{"compound": "Ca-Ni-In compound Ca2NiIn8", "space_group": "P4/mmm", "method": "ML-r2SCAN", "reflectivity (633 nm) [%]": 76.1}
{"compound": "La-Ag-Pd-Bi compound La2AgPd4Bi3", "space_group": "Pm", "method": "ML-r2SCAN", "reflectivity (633 nm) [%]": 48.2}